Machine-learning estimates, not calculations

Q: What does ML-r²SCAN+rVV10 give for P4mm PbTiO3(210) on Fm-3m LiBr(100)?
A: The work of interfacial separation is 0.92 J/m^2.